Compound  Space group  System  Theory  Heat of solution with respect to the pure elemental solute [eV]
Al  Fm-3m, no. 225  Ni at infinite dilution  ML-r²SCAN  -0.92
Zr  P6<sub>3</sub>/mmc, no. 194  Co at infinite dilution  ML-r²SCAN  1.00
Au  Fm-3m, no. 225  Te at infinite dilution  ML-r²SCAN  0.92
In  R-3m, no. 166  W at infinite dilution  ML-r2SCAN+rVV10  3.28
Mn  Im-3m, no. 229  Co at infinite dilution  ML-r²SCAN  -0.17
Bi  R-3m, no. 166  Pd at infinite dilution  ML-r2SCAN+rVV10  0.66
Si  I4<sub>1</sub>/amd, no. 141  Pt at infinite dilution  ML-r²SCAN  -0.87
A15 W  -  Mo at infinite dilution  ML-r²SCAN  0.04